Estimates, from a fitted model

# ML-estimated E_g [eV]; ML-estimated linear thermal expansion coefficient [10⁻⁶/K]
TbZn3P3 (P63/mmc) = 0.75 10
K4Ga2Pd6S11 = 1.65 22
SnSrS2 (Pnma) = 1.98 15
SrNd0.06Y1.94O4 = 5.55 11
La2ZnS4 = 2.74 13
LiKSb2Se4 = 1.27 26
Zr0.8Ti0.2SnSe3 = 0.86 12
SrHfGeO5 = 5.12 7.3